formula  space group  method  remark  maximum zone-center phonon frequency (no LO-TO splitting) [cm^-1]
Ce3Gd3Zr3GaO18  P2/c  ML-r2SCAN+rVV10  without LO-TO splitting  716
orthorhombic Al2 La1 Y3  #26  ML-r²SCAN  without LO-TO splitting  231
tetragonal As4 Au3 Bi4 Cu1 In2 K10  #82  ML-r2SCAN+rVV10  without LO-TO splitting  228
trigonal Mg3 Ni2 Pd1  #156  ML-r²SCAN  without LO-TO splitting  314